* Cu2GeIn2S5 (Cm): ML-r2SCAN+rVV10 estimated electronic band gap 0.5 eV
* ZnSiS3 (Cmme): ML-HSE06 hybrid DFT ΔHf -0.8 eV per atom
* Cmm2 V2MoO8(010) deposited on Pm-3m K3AuO(110), fit 2: ML-r2SCAN+rVV10 with HSE06 band edges valence-band edge of V2MoO8 above that of K3AuO -1.5 eV
* CsSGeN (010) (Pnma): ML-RPBE nitrogen adsorption energy calculated with the RPBE functional 2.5 eV
* interface of β-AlGaO3 with β-Ga2O3 on a (−201) β-Al0.75Ga1.25O3 substrate: an ML model of a dielectric-dependent hybrid with spin–orbit coupling (remark: this method failed a lab check) valence-band edge of β-AlGaO3 above that of β-Ga2O3 -0.2 eV
* HgBe4TeSe3 (Cm), neutral vacancy on the Hg sublattice (VHg), under mercury-rich conditions: ML-r2SCAN meta-GGA defect formation enthalpy ΔHf 0.2 eV
* Sc dissolved in Cu at 450 K: ML-r2SCAN meta-GGA GB segregation free energy -0.9 eV
* amorphous niobium calcium oxynitride (Nb0.71Ca0.29O0.563N1.001): ML-r2SCAN+rVV10 (remark: a learned potential made the glass) mass per unit volume 4.6 g/cm³